Machine-learning estimates, not calculations

{"compound": "LiGaO₂(100) covered by Tl(0001)", "method": "ML-r2SCAN+rVV10", "remark": "this method failed a lab check: a work of adhesion's change between two substrates", "separation work [J/m2]": 0.95}
{"compound": "tetragonal RuO₂(100)/rhombohedral Ca₂AsI(0001) stack", "method": "ML-r2SCAN+rVV10", "remark": "this method failed a lab check: work of separation", "ideal work of separation (W_sep) [J/m2]": 0.6}
{"compound": "tetragonal PdHg(111)/orthorhombic BaCu₄S₃(021) stack", "method": "ML-r2SCAN+rVV10", "remark": "this method failed a lab check: work of separation", "ideal work of separation (W_sep) [J/m2]": 1.53}
{"compound": "cubic LaCd(110)/orthorhombic Ir₂Si(010) stack", "method": "ML-r2SCAN+rVV10", "ideal work of separation (W_sep) [J/m2]": 3.35}
{"compound": "hexagonal Nb₃S₄(101̄0)/cubic K₂SnCl₆(110) stack", "method": "ML-r2SCAN+rVV10", "remark": "this method failed a lab check: work of separation", "ideal work of separation (W_sep) [J/m2]": 1.26}
{"compound": "I4/mmm RbAgO(110) on P-3m1 TiS2(0001)", "method": "ML-r2SCAN+rVV10", "ideal work of separation (W_sep) [J/m2]": 0.51}
{"compound": "hexagonal Zr₅Al₃C(101̄0)/cubic Ag(111) stack", "method": "ML-r2SCAN+rVV10", "ideal work of separation (W_sep) [J/m2]": 2.51}
{"compound": "orthorhombic SiS₂(010)/hexagonal MoSe₂(0001) stack", "method": "ML-r2SCAN+rVV10", "ideal work of separation (W_sep) [J/m2]": 0.22}
{"compound": "cubic Rb₂TeCl₆(100)/tetragonal K₂PdCl₄(001) stack", "method": "ML-r2SCAN+rVV10", "ideal work of separation (W_sep) [J/m2]": 0.53}
{"compound": "tetragonal BaNb₇O₉(001)/trigonal BaZnO₂(011̄2) stack", "method": "ML-r2SCAN+rVV10", "remark": "this method failed a lab check: work of separation", "ideal work of separation (W_sep) [J/m2]": 1.5}
{"compound": "P-6m2 MoP(10-11) on Cmcm ScSi(111)", "method": "ML-r2SCAN+rVV10", "ideal work of separation (W_sep) [J/m2]": 3.24}
{"compound": "tetragonal Hf₃Te₂(001)/tetragonal Cu₂ZnSnS₄(100) stack", "method": "ML-r2SCAN+rVV10", "remark": "this method failed a lab check: work of separation", "ideal work of separation (W_sep) [J/m2]": 0.58}